(0001)-oriented NiZn5 surface in P-62m / ML-r²SCAN+rVV10 / E_surf: 1.3 J/m^2
(102)-oriented RuTaZr2 surface in P4_2/mmc / ML-r²SCAN / E_surf: 2.1 J/m^2